Estimated by a model fitted to DFT

* 4H-SiC, nitrogen–beryllium complex (N_i–Be_i): ML-HSE binding energy (positive if they attract) (Fermi level at the conduction band's bottom) 1.54 eV
* rutile (TiO2), niobium–carbon complex (NbTi–CO): ML-HSE binding energy (positive if they attract) (between neutral defects) 0.86 eV
* alpha-quartz SiO2 in P3221, C on O's site next to interstitial Be: ML-predicted HSE binding energy (positive if they attract) (between neutral defects) 4.39 eV
* rutile GeO2, barium–arsenic complex (BaGe–AsGe): ML-estimated HSE binding energy (positive if they attract) (Fermi level at the conduction band's bottom) 0.88 eV
* monoclinic ZrO2, fluorine–tin complex (F_i–Sn_Zr): ML-HSE binding energy (positive if they attract) (Fermi level at mid-gap) 0.09 eV
* HfO2 in Pca2_1, orthorhombic, nitrogen–iron complex (NO–FeHf): estimated HSE binding energy (positive if they attract) (Fermi level at the conduction band's bottom) -0.43 eV
* AlN, nitrogen–tungsten complex (N_i–W_Al): ML-HSE binding energy (positive if they attract) (W_Al(0) + N_i(-1) → W_Al–N_i(-1)) 2.01 eV
* zinc-blende ZnS in F-43m, Ti on Zn's site next to interstitial S: ML-HSE binding energy (positive if they attract) (between neutral defects) 1.04 eV
* ZnO, hydrogen–phosphorus complex (H_i–P_Zn): ML-HSE binding energy (positive if they attract) (between neutral defects) 0.23 eV
* zinc-blende Si0.5Ge0.5 in F-43m, cubic, fluorine–beryllium complex (F_i–Be_Ge), ordered alloy structure: ML-estimated HSE binding energy (positive if they attract) (between neutral defects) 2.22 eV
* cuprite Cu2O, zinc–titanium complex (ZnCu–TiCu): estimated HSE binding energy (positive if they attract) (Ti_Cu(+1) + Zn_Cu(+1) → Ti_Cu–Zn_Cu(+2)) -0.28 eV
* Si, selenium–antimony complex (SeSi–SbSi): ML-estimated HSE binding energy (positive if they attract) (Sb_Si(+1) + Se_Si(0) + e⁻ → Sb_Si–Se_Si(0)) 0.78 eV
* CdTe, phosphorus–silver complex (PTe–AgCd): surrogate HSE binding energy (positive if they attract) (Ag_Cd(-1) + P_Te(-1) → Ag_Cd–P_Te(-2)) -0.32 eV
* GaSb, vacancy–carbon complex (VSb–CSb): ML-predicted HSE binding energy (positive if they attract) (Fermi level at the conduction band's bottom) 0.04 eV
* hexagonal La2O3, manganese–calcium complex (Mn_i–Ca_La): ML-predicted HSE binding energy (positive if they attract) (Ca_La(-1) + Mn_i(+1) → Ca_La–Mn_i(0)) 0.52 eV
* rutile SnO2 in P4_2/mnm, tetragonal, scandium–nitrogen complex (ScSn–NO): surrogate HSE binding energy (positive if they attract) (N_O(0) + Sc_Sn(-1) → N_O–Sc_Sn(-1)) -0.11 eV
* GaN, chlorine–hafnium complex (Cl_i–Hf_Ga): ML-estimated HSE binding energy (positive if they attract) (Hf_Ga(+1) + Cl_i(-1) → Hf_Ga–Cl_i(0)) 0.99 eV
* c-BN, scandium–oxygen complex (ScB–ON): ML-predicted HSE binding energy (positive if they attract) (O_N(0) + Sc_B(0) → O_N–Sc_B(0)) 1.62 eV
* MgO, lanthanum–gallium complex (LaMg–GaMg): ML-estimated HSE binding energy (positive if they attract) (Fermi level at the conduction band's bottom) 0.73 eV
* alpha-Al2O3 in R-3c, Lu on Al's site next to Zr on Al's site: ML-estimated HSE binding energy (positive if they attract) (between neutral defects) 0.4 eV
* ordered Hf0.5Zr0.5O2 in Pc, monoclinic, silicon–boron complex (SiZr–BZr), ordered alloy structure: ML-predicted HSE binding energy (positive if they attract) (B_Zr(0) + Si_Zr(0) → B_Zr–Si_Zr(0)) 0.89 eV
* Si2N2O in Cmc2_1, orthorhombic, titanium–fluorine complex (TiSi–FO): surrogate HSE binding energy (positive if they attract) (F_O(+1) + Ti_Si(-1) → F_O–Ti_Si(0)) 1.83 eV
* C in Fd-3m, cubic, lithium–magnesium complex (Li_i–Mg_C): estimated HSE binding energy (positive if they attract) (Mg_C(-1) + Li_i(+1) → Mg_C–Li_i(0)) 3.44 eV
* β-Si3N4 in P6_3/m, hexagonal, barium–boron complex (BaSi–BSi): estimated HSE binding energy (positive if they attract) (B_Si(-1) + Ba_Si(0) → B_Si–Ba_Si(-1)) 1.37 eV